Y6IrZn5 [Cmmm] was studied in ML-r²SCAN, where its density of states at the Fermi level equals 0.648 per eV per atom. Pt2RhSi [P4/mmm] was studied in ML-r²SCAN, where its density of states at the Fermi level equals 0.617 per eV per atom. MgHf6Ge [No. 2] was studied in ML-r²SCAN, where its density of states at the Fermi level equals 0.686 per eV per atom. BaGa2Al4 [No. 65] was studied in ML-r²SCAN, where its density of states at the Fermi level equals 0.343 per eV per atom. Within ML-r²SCAN, ScHf5Ti2 [No. 42] is found to have a density of states at the Fermi level of 0.73 per eV per atom. Within ML-r²SCAN, GaFe4Al8 [No. 139] is found to have a density of states at the Fermi level of 0.388 per eV per atom. Within ML-r²SCAN, TaAgIrPt [No. 163] is found to have a density of states at the Fermi level of 0.397 per eV per atom. Sc4GeBr6 [No. 55] was studied in ML-r2SCAN+rVV10, where its density of states at the Fermi level equals 0.387 per eV per atom. Within ML-r²SCAN, La6Rh2Se [Immm] is found to have a density of states at the Fermi level of 0.82 per eV per atom. Within ML-r²SCAN, YInGa6 [P-6m2] is found to have a density of states at the Fermi level of 0.356 per eV per atom. Within ML-r²SCAN, Ni16Bi3Pt2Rh3 [Pmc21] is found to have a density of states at the Fermi level of 0.95 per eV per atom. AcPd2Ta9 [No. 141] was studied in ML-r²SCAN, where its density of states at the Fermi level equals 0.89 per eV per atom.